Estimates from a network trained on simulations for known or invented materials (not simulated directly)

ML-r2SCAN+rVV10 gives LaCuOS(101) (P4/nmm) on a SrCaSn(001) (Pnma) substrate a minimum interfacial distance of 2.27 Å. ML-r2SCAN+rVV10 predicts that R-3m PtCoO2(01-12) on P63/mmc Zr3Al3C5(0001), fit 2 has a minimum interfacial distance of 1.85 Å. ML-r2SCAN+rVV10 gives Pm-3m NbIr3(111) on Pa-3 MgSe2(110) a minimum interfacial distance of 2.45 Å. ML-r2SCAN+rVV10 predicts that CuAlO2(10-10) (P63/mmc) on a Ba3SiO5(001) (I4/mcm) substrate has a minimum interfacial distance of 1.78 Å. ML-r2SCAN+rVV10 gives Cmcm FeAl6(001) on P21/c LaVO4(001) a minimum interfacial distance of 1.80 Å. ML-r2SCAN+rVV10 gives LaAlO3(110) (Pm-3m) on a PtSi(011) (Pnma) substrate a minimum interfacial distance of 1.64 Å. ML-r2SCAN+rVV10 predicts that BaHBr(001) (P4/nmm) on a SrTiO3(110) (Pm-3m) substrate, lattice match 4 has a minimum interfacial distance of 2.76 Å. ML-r2SCAN+rVV10 gives P63/mmc MoSe2(0001) on Ia-3 Y2O3(110) a minimum interfacial distance of 3.00 Å. ML-r2SCAN+rVV10 gives KF(100) (Fm-3m) on a Ba2ZnN2(110) (I4/mmm) substrate a minimum interfacial distance of 2.68 Å. ML-r2SCAN+rVV10 predicts that Fm-3m KF(100) on P41212 TeO2(100) has a minimum interfacial distance of 2.48 Å. ML-r2SCAN+rVV10 predicts that Sn(110) (I41/amd) on an InP(110) (F-43m) substrate has a minimum interfacial distance of 2.61 Å. ML-r2SCAN+rVV10 predicts that NdCd(111) (Pm-3m) on a SrZrO3(001) (Pnma) substrate has a minimum interfacial distance of 2.32 Å.